compound & space group & method & remark & result \\
\hline
Cu3PdSbSe5 & P21 & ML-r2SCAN+rVV10 & - & plasma frequency 1.67 eV \\
glassy Ge$_{21}$Se$_{27}$Te$_{41}$Zr$_{11}$ & - & ML-r2SCAN with HSE06's shift & a learned potential made the glass; this method failed a lab check & estimated Tauc gap 0.87 eV \\